Estimates, from a fitted model

Table. ML-estimated band gap energy [electronvolts].
CaSc3AgS6: 2.1
InRbGe3Se5: 1.8
AgTl3Ta2Se12 (P21/c, No. 14): 1.0
La(AlS2)3: 3.2
C6H6.9Na0.1O3: 4.2
PrGdO3: 5.2
Ge0.96Sn0.04S: 1.5
In3.95Rh0.05PbI6: 1.7
Na2GeSe3: 2.4
MnZrNaS3: 1.5
AlGeS3: 2.9
GaS0.1Se0.9: 2.1
LuTeBr: 2.3
Zn3Tb2La3Rb3S12: 3.0
MgBi2S6: 1.1
YTePSe3: 1.6